Machine-learning estimates, not calculations

SiC (F-43m), S_C with a neighbouring V_C [0], 3C by ML-predicted r2SCAN → kinetic barrier to long-range diffusion 4.14 eV
α-Al2O3, In_Al-N_O complex by ML-predicted HSE06 (remark: shallow levels aren't counted) → depth of the +3/+1 level below the CBM 7.09 eV
monoclinic ZrO2 (P21/c), Be_i defect adjacent to substitutional Ag on the Zr site by ML-HSE06 (remark: shallow levels aren't counted) → transition level for +1/0 relative to the VBM 1.16 eV
Y2O3 (Ia-3), palladium migration by the interstitial mechanism, bixbyite, charge +3 by ML-HSE06 → migration barrier 1.7 eV
α-quartz SiO2, interstitial C next to interstitial H by estimated HSE06 → binding energy for E_F pinned at mid-gap 1.69 eV
α-quartz GeO2 (P3121), nearest-neighbor pair of interstitial Be and substitutional P on the Ge sublattice by ML-estimated HSE06 → charge-conserving binding energy for P_Ge(+1) + Be_i(+2) → P_Ge–Be_i(+3) -1.21 eV
HfO2 (Pca21), C_Hf–V_Hf pair [-4], polar orthorhombic by estimated HSE06 → migration barrier 3.06 eV
β-Ga2O3, Sr_Ga-Li_i pair by ML-estimated HSE06 → binding energy (positive if they attract) (Fermi level at the host's own trapped hole's level) 0 eV
wurtzite GaN, zinc replacing a gallium atom next to a carbon interstitial by ML-predicted HSE06 → charge-conserving binding energy for Zn_Ga(-1) + C_i(+2) → Zn_Ga–C_i(+1) 1.82 eV
HfZrO4 (Pc), substitutional Ta on the Hf sublattice paired with interstitial C, an ordered alloy by estimated HSE06 (remark: shallow levels aren't counted) → transition level below conduction band (+5/+1) 2.67 eV
wurtzite AlN, complex of Ag replacing an Al atom and substitutional C on the N sublattice by surrogate HSE06 → complex binding energy for total charge -1 1.12 eV
beta-Si3N4, complex of Be substituting for Si and Hf in place of one Si atom by estimated HSE06 → association energy for Be_Si(0) + Hf_Si(0) → Be_Si–Hf_Si(0) 0.71 eV
diamond cubic Si, extra Cr atom between lattice sites directly beside substitutional Pt on the Si site by ML-HSE06 (remark: shallow levels aren't counted) → E_C − ε(+1/0) 0.78 eV
rutile TiO2, single Cl atom replacing O paired with Y on the Ti sublattice at nearest-neighbour distance by ML-predicted HSE06 (remark: shallow levels aren't counted) → location of ε(+4/+2) above the valence band edge 0.38 eV
bulk 2H-MoS2, complex of Lu at a Mo site and a Si atom occupying a S site by ML-predicted HSE06 → complex binding energy for total charge -1 -0.01 eV
germanium, Pd on Ge's site next to interstitial Mn by ML-HSE06 → binding energy (attraction positive) for Pd_Ge(0) + Mn_i(+1) → Pd_Ge–Mn_i(+1) 1.19 eV